To the reader: each result here is what a machine-learned model estimates the named functional would give, not a calculation or measurement. Some random noise has been added.

For interstitial fluorine at the interface of Os (hcp) on Si(111) (remark: an idealized interface), we find the ML-estimated r²SCAN dopant segregation energy to be -0.1 eV.
Based on ML-estimated r²SCAN, the segregation energy (negative when the best interface site is more stable than a site inside the semiconductor) for the Ga/SiGe(001) interface with an interstitial vanadium atom (remark: an idealized interface) is estimated at -1.5 eV.
For the segregation energy for beryllium at a site normally held by Ge sitting between the NbN (rock salt) film and the Ge(001) surface (remark: an idealized interface), the ML-estimated r²SCAN value is -0.7 eV.
Going by ML-estimated r²SCAN, the dopant segregation energy (positive if the dopant prefers the semiconductor interior to every interface site) for the arsenic-on-Si substitution at the boundary between Si(001) and a film of a-Al<sub>2</sub>Hf<sub>2</sub>O<sub>7</sub> (remark: an idealized interface; a learned potential made the glass) should be -0.3 eV.
For the segregation energy (energy change on moving the dopant from inside the semiconductor to its most stable interface site) for a single titanium interstitial at the HfGe (FeB type)/Si(001) interface (remark: an idealized interface), the ML-estimated r²SCAN value is -3.5 eV.
With exchange and correlation described by ML-estimated r²SCAN, the segregation energy (final minus initial energy as the dopant leaves the semiconductor interior for the best interface site) for the titanium interstitial at the buried interface of LaH<sub>2</sub>-covered Si(111) (remark: an idealized interface) is -0.4 eV.
Here the segregation energy per dopant atom for an interstitial cobalt atom placed at the Bi-on-Si(001) interface (remark: an idealized interface) is given by ML-estimated r²SCAN as -0.8 eV.
We consider indium on the Si sublattice at the junction of Gd<sub>3</sub>Si<sub>5</sub> and SiGe(110) (remark: an idealized interface), for which the ML-estimated r²SCAN segregation energy per atom (most stable interface position minus a position inside the semiconductor) is -1.0 eV.
What does ML-estimated r²SCAN give for the bulk-to-interface transfer energy (dopant energy at the best interface site minus that in the semiconductor) of the Hf<sub>2</sub>Au/Si(110) heterointerface hosting a single chlorine interstitial (remark: an idealized interface)? about -4.3 eV.
The ML-estimated r²SCAN data give the segregation energy (dopant energy at the best interface site minus that inside the semiconductor) for tellurium at a site normally held by Si placed at the a-Al<sub>0.6</sub>Si<sub>0.4</sub>O<sub>1.7</sub>-on-Si(001) interface (remark: an idealized interface; a learned potential made the glass) as -1.2 eV.
Based on ML-estimated r²SCAN, the interface segregation energy (referenced to the dopant inside the semiconductor, negative if the best interface site attracts it) for the S_i defect placed at the Lu-on-Si(001) interface (remark: an idealized interface) is estimated at -5.4 eV.
For an interface between a-Y<sub>0.9</sub>Hf<sub>0.1</sub>O<sub>1.55</sub> and SiGe<sub>3</sub>(001) containing an interstitial niobium atom (remark: an idealized interface; a learned potential made the glass), the bulk-to-interface segregation energy at the ML-estimated r²SCAN level of theory is -3.6 eV.
The ML-estimated r²SCAN interfacial segregation energy (energy at the preferred interface site, taking the semiconductor interior as zero) for the Ge_Si substitutional defect in the interfacial region of VCoSi (relaxed from COD 8102916)/Si(111) (remark: an idealized interface) is about 0.1 eV.
With the ML-estimated r²SCAN functional, the interface segregation energy (lowest-energy interface site minus semiconductor bulk site) for interstitial zirconium at the plane of contact between Mo<sub>3</sub>Ge (A15) and Si(110) (remark: an idealized interface) works out to -2.71 eV.
In the ML-estimated r²SCAN description of interstitial tantalum at the interface of La on SiGe(110) (remark: an idealized interface), the dopant segregation energy is -2.59 eV.
Within ML-estimated r²SCAN, the best-site segregation energy for interstitial lithium at the interface that SiGe(110) forms with YSi (remark: an idealized interface) comes to 0.0 eV.
If you need the minimum segregation energy (interface minus semiconductor interior, at the most favourable site) for substitutional sulfur at an interface site in the NiSi (MnP type)/Ge(111) stack (remark: an idealized interface), ML-estimated r²SCAN gives -2.4 eV.
